Crystal & Space group & Case & Method & Remark & Result \\
\hline
Ti2Mg6Ag3 & P-62m & - & ML-DFT (r2SCAN) & - & D(E_F) 0.51 per eV per atom \\
KTe2O2Cl7 & C2/c & - & ML-r2SCAN+U+rVV10 & - & universal anisotropy factor A_U 1.2 \\
orthorhombic Au12Sc6Sn3Zr2 & Amm2, #38 & - & ML-DFT (r2SCAN) & - & reflectance R(λ_dip) 48 % \\
trigonal Al6Ba3KNaO12 & P-3m1, #164 & - & ML-r2SCAN shifted to the HSE06 gap & - & birefringence Δn at 589 nm 0.05 \\
ZrPt6In2 & C2/m & - & ML-DFT (r2SCAN) & - & ε″ (interband, 1.25 eV) 32 \\
orthorhombic O6TeTl2 & Pnnm, #58 & at 300 K & ML-DFT (r2SCAN) & - & phonon frequency below which 90% of the heat is carried 166 cm^-1 \\
Sr2IrPtRu & P4/mmm & - & ML-DFT (r2SCAN) & - & ε″ (interband, 0.5 eV) 20 \\
HfScRuTe & P4mm & - & ML-DFT (r2SCAN) & - & E(lowest non-FM order) − E(FM) 1 meV per magnetic atom \\
rhombohedral BiLa3MgO10Ru & R-3, #148 & - & ML-r2SCAN shifted to the HSE06 gap & - & α_direct at λ = 589 nm 5 per μm \\
tetragonal CaCd2Te4Zn & I41md, #109 & - & ML-r2SCAN+rVV10 and r2SCAN & - & electron polaron coupling constant α 0.7 \\
tetragonal Li2Te & P43212, #96 & Zn substitutional on Li (Zn_Li) & ML-hybrid DFT (HSE06) & further charges may be stable & charge-state transition level (+/0) under the CBM 0.9 eV \\
orthorhombic GeHg2Te4 & Pnma, #62 & - & ML-DFT (r2SCAN) & - & conduction-band density-of-states effective mass 0.20 m₀ \\
Th2AlMg & P4/mmm & - & ML-DFT (r2SCAN) & - & electrical resistivity times electron mean free path (ρ·λ) for transport along the best axis 15 ×10⁻¹⁶ Ω m² \\
tetragonal Al4MgMnSe8 & P-4, #81 & - & ML-r2SCAN+rVV10 & - & universal anisotropy factor A_U 1.1 \\
tetragonal BaGa2PdPt & P4/nmm, #129 & - & ML-DFT (r2SCAN) & - & universal anisotropy factor A_U 2.2 \\
trigonal As3Hf3PSr4V & P3m1, #156 & - & ML-DFT (r2SCAN) & - & luminous transmittance of a 10 nm thick film 44 % \\